Machine-learning estimates, not calculations

compound & case & theory & result \\
\hline
monoclinic ZrO2 & Ba occupying one Zr site and Ti at a site normally held by Zr on neighbouring sites & ML-estimated HSE06 & charge-neutral pair binding energy 1.01 eV \\
litharge-type SnO & Na_Sn substitution next to rhenium replacing a tin atom & ML-predicted HSE06 & association energy for Na_Sn(-1) + Re_Sn(+3) → Na_Sn–Re_Sn(+2) 0.8 eV \\